Surrogate-model predictions

* monoclinic HfO2, F on O's site next to interstitial Na: surrogate HSE06 (remark: shallow levels aren't counted) transition level above valence band (+2/0) 5.08 eV
* monoclinic ZrO2, complex of Ge in place of one Zr atom and S substituting for O: ML-estimated HSE06 (remark: shallow levels aren't counted) ε(0/-2) − E_V 4.09 eV
* 4H-SiC, substitutional Sn on the Si site and the N_C substitutional defect on neighbouring sites: estimated HSE06 (remark: shallow levels aren't counted) +1/-1 ionization level above the VBM 2.95 eV
* alpha-Al2O3 in R-3c, complex of As on the O site and a C_O substitution: ML-predicted HSE06 neutral binding energy 2.65 eV
* wurtzite AlN, Mn_Al-S_N complex: estimated HSE06 binding energy (positive if they attract) (Mn_Al(+1) + S_N(+1) → Mn_Al–S_N(+2)) -0.17 eV
* wurtzite GaN, Re at a site normally held by Ga and Cd at a site normally held by Ga on neighbouring sites: ML-estimated HSE06 (remark: shallow levels aren't counted) +1/0 level, VBM-referenced 2.04 eV
* β-Ga2O3, titanium in place of one gallium atom beside a lanthanum atom occupying a gallium site: ML-HSE06 Fermi-level-dependent binding energy at mid-gap 0.2 eV